SrCuSbS3 in Pbam by ML-HSE06 hybrid DFT → estimated Eg 2.0 eV
Ca₅Sm₂Ir in R-3m by ML-r2SCAN meta-GGA (remark: 4f levels left out) → estimated Eg 0.0 eV
amorphous Si₁₉.₆Ta₉.₇Sc₂.₉O₆₇.₈ by ML-HSE06 hybrid DFT (remark: a learned potential made the glass) → estimated E_gap (incl. tail states) 5.2 eV
amorphous Ge₂₃.₂Al₁₆.₈O₃₆.₆N₂₃.₄ by an ML model of a learned potential → ρ_mass 3.7 g/cm^3
MgPtCuGa in F-43m by ML-r2SCAN meta-GGA → heat of formation -0.5 eV atom⁻¹
In(101) deposited on SnO₂(110) by ML-r²SCAN+rVV10 with HSE06 band edges → ΦBn -0.5 eV
amorphous Zn₃₅.₇Si₇.₇Hf₁.₈O₅₄.₈ by ML-r2SCAN meta-GGA (remark: a learned potential made the glass) → static relative permittivity 11
FeRh₄AgAl₂ in P4/mmm by ML-r2SCAN meta-GGA → plasma frequency 4.6 eV